These calculated values have been blurred a little, so none is exact

Ge (space group Fd-3m), migration of interstitial chlorine, diamond-cubic, charge +1 by approximate r2SCAN → migration enthalpy (in all three dimensions) 1.68 eV
silicon, Ti atom at an interstitial site carrying total charge +1, unpaired electrons: 3 by approximate r2SCAN → migration enthalpy (in all three dimensions) 2.25 eV
BeO (space group P63mc), diffusing Na interstitials [+1], wurtzite by approximate r2SCAN → migration barrier (within the (0 0 1) plane) 0.93 eV
TiC (space group Fm-3m), Mn migration by the vacancy mechanism, rock-salt, on Ti's site, paired with a vacancy of Ti by approximate r2SCAN (remark: The search reached its limit of time before it had tried every likely hop, so a lower path is likelier than usual; The C atoms round a vacancy of Ti can bond to each other in many ways, of which a search meets only some) → kinetic barrier to long-range diffusion (in all three dimensions) 6.29 eV
TiO2 (space group P42/mnm), Li on interstitial sites in the +1 charge state, rutile by approximate r2SCAN (remark: The lowest form's or the saddle's largest moves, in the smaller cell and then in HSE06, add up to over 0.8 Å, so HSE06's value is less sure) → migration enthalpy (along [0 0 1]) 0.13 eV
LaAlO3 (space group R-3c), Zn interstitial carrying total charge +2, rhombohedral by approximate HSE06 → rate-limiting migration barrier (in all three dimensions) 1.09 eV
HfO2, -4 state of Zr_Hf bound to a nearest-neighbour Hf vacancy, monoclinic by approximate r2SCAN → rate-limiting migration barrier (along [0 0 1]) 3.6 eV
zinc-blende ZnTe, Ti_i with charge +2, unpaired electrons: 2 by approximate r2SCAN → migration barrier (in all three dimensions) 0.91 eV
Si3N4 (space group P63/m), mobile interstitial P carrying total charge +1, β-phase by approximate r2SCAN → migration barrier (along [0 0 1]) 0.25 eV
Al2O3 (space group R-3c), migration of interstitial Na, corundum, charge +1 by approximate r2SCAN → rate-limiting migration barrier (within the (0 0 1) plane) 2.74 eV
CdTe, diffusing Pt interstitials [0], zinc-blende by approximate HSE06 → long-range migration barrier (in all three dimensions) 0.64 eV